Calculated results with some random noise added

approximate HSE06 gives the Ca_Ga-Cd_Ga pair in wurtzite GaN in P63mc a CBM-referenced depth of ε(0/-1) of 2.61 eV.

approximate HSE06 predicts that N on O's site next to a vacancy of O in HfO2 in Pca21 (remark: a level of N_O–v_O may be missing) has a ε(+1/0) measured down from the conduction band edge of 2.07 eV.